Estimates, from a fitted model

compound | ML-estimated Youngs modulus [gigapascals]
Ti0.94Zn0.06, 120
Mn0.4Zr0.6C, 340
LuSi3, 150
holmium thiophosphate, 53
GeTiO4 (No. 141), 210
Ba2AlGaTe4, 40
Ti4SnF4P, 130
Ti0.1071Ir0.0629Cr0.79V0.04C, 340
La2O7Tc2, 180
HoS0.15Ga2.85, 120
Ca3Yb3GeP3O13, 130
GaSn2, 61
NbPO4, 110
Pd0.66Ag0.34, 130
Ca13Bi10, 46
scandium tantalate, 230
P4AlC3, 64
H2ZrN2, 110
PrNiCo4, 120
ClFe2NbO8, 78
SbS, 37
Ba0.92Ni4Sb2.94Sn9.06, 110
TiC0.891N0.099, 470
Ti3Si0.51Sn0.49C2, 300
TbGe0.01P0.99Ru2C, 240
Mo0.33B2.67, 470
Li2SeRuO6 (No. 14), 100
Ba2NbBTe3O12, 67